- orthorhombic Ba$_{2}$ZnAs$_{2}$ in Cmc2$_{1}$, absolute temperature 300 K: ML-r²SCAN+rVV10 isotopically pure lattice thermal conductivity 1.33 W/(m K)
- trigonal SnBi in P$\bar{3}$m1: ML-r²SCAN+rVV10 shear modulus 17.6 GPa
- TiTaC2 in P-3m1, neutral Ta vacancy, Ta-rich: ML-r²SCAN formation energy 5.06 eV
- P4/nmm LaSF(001) with a Pnma BaH$_{2}$(100) overlayer: ML-r²SCAN+rVV10 with HSE06 band edges valence offset (film less substrate) 0.39 eV
- 1L-WSi$_{2}$N$_{4}$ supported on AuIn$_{2}$(111): ML-r²SCAN+rVV10 with HSE06 band edges (remark: this method failed a lab check) electron barrier 0.87 eV
- tetragonal PdS(100) surface in P4$_{2}$/m: ML-RPBE adsorption energy of OH by RPBE 0.76 eV
- Ge$_{19}$Sb$_{17}$Se$_{64}$ glass: ML-r²SCAN+D3 (remark: a learned potential made the glass) estimated gap without tail states 1.72 eV
- ZnGa2TeS3 in P2/m: ML-r²SCAN+rVV10 estimated band gap 1.52 eV
- trigonal CoAuH$_{6}$ in P$\bar{3}$1c: ML-r²SCAN estimated band gap 1.04 eV
- tetragonal Zn$_{4}$MoN$_{4}$ in P$\bar{4}$2$_{1}$m, neutral vacancy on the nitrogen sublattice, N-rich: ML-r²SCAN formation energy 1.59 eV
- CdS/In0.125Al0.25Ga0.625As on GaSb(110): ML-HSE06 with spin–orbit coupling (remark: this method failed a lab check) electron barrier from the first layer into the second -0.05 eV
- tetragonal Zr$_{5}$Al$_{3}$NiRu$_{3}$ in I4/mcm: ML-GGA-PBEsol bulk modulus 154 GPa
- tetragonal LaMnRuSi$_{2}$ in I$\bar{4}$m2: ML-r²SCAN plasma frequency 3.16 eV
- orthorhombic BaInAu$_{2}$(001) surface in Pmmn: ML-r²SCAN surface energy 0.54 J/m2
- Ga$_{40}$Ge$_{36}$Si$_{10}$Te$_{14}$ glass: ML-r²SCAN+D3 (remark: a learned potential made the glass) estimated gap without tail states 1.44 eV
- monoclinic Pr$_{9}$ScTa$_{3}$VO$_{25}$ in C2/m: ML-HSE06 electronic permittivity 4.29
- Ti2SbC in Cmcm, (010) surface: ML-r²SCAN surface energy 0.53 J/m2
- monoclinic Mg$_{3}$ZrO$_{5}$ in Pc: ML-r²SCAN electronic permittivity 3.59
- Sn$_{0.57}$W$_{0.33}$Ga$_{0.1}$O$_{2.28}$ glass: ML-r²SCAN with HSE06's shift (remark: a learned potential made the glass; this method failed a lab check) estimated Tauc gap 3.65 eV
- amorphous Si88Al9La3 oxide: ML-r²SCAN+rVV10 (remark: a learned potential made the glass) formation energy -3.01 eV/atom
- BaTi4(PO4)6 in R-3, Ba and Ti on each other's sites, charge: 0: ML-r²SCAN energy to exchange two nearby atoms 6.15 eV
- Cu4ZnMo2 in P4/mmm, (111) surface: ML-r²SCAN work function 4.48 eV
- triclinic Al$_{2}$Si$_{2}$O$_{7}$ in P$\bar{1}$: ML-r²SCAN (remark: without LO-TO splitting) highest zone-center phonon 1112 cm-1
- triclinic SrVCoF$_{9}$ in P$\bar{1}$: ML-HSE06 electronic permittivity 2.51
- orthorhombic Sr$_{2}$Rh$_{2}$Ga(011) surface in Immm: ML-r²SCAN work function 2.71 eV
- monoclinic BiGa$_{2}$Al(BO$_{3}$)$_{4}$ in C2: ML-HSE06 electronic permittivity 3.53
- tetragonal Li$_{2}$B$_{4}$O$_{7}$ in P4$_{1}$22: ML-r²SCAN static dielectric constant 5.84
- monolayer WSe2 on AuIn2(111): ML-r²SCAN+rVV10 unrelaxed work of separation 0.39 J/m²
- Pbam PbZrO$_{3}$(001) with a R$\bar{3}$m RbTmS$_{2}$(0001) overlayer: ML-r²SCAN+rVV10 with HSE06 band edges (remark: 4f levels left out) valence offset (film less substrate) 2.45 eV
- orthorhombic Fr$_{2}$CdTe$_{2}$ in Ibam, absolute temperature 300 K: ML-r²SCAN+rVV10 isotopically pure lattice thermal conductivity 0.50 W/(m K)
- R$\bar{3}$m KYS$_{2}$(0001) on a R$\bar{3}$m B$_{6}$As(01$\bar{1}$2) substrate: ML-r²SCAN+rVV10 (remark: this method failed a lab check) work of separation 0.29 J/m²
- monoclinic Na$_{2}$SO$_{3}$ in P2$_{1}$/c, V$_\text{Na}$ migration, ion charge: 1, path: the easiest: ML-r²SCAN on a learned potential's paths migration barrier 0.43 eV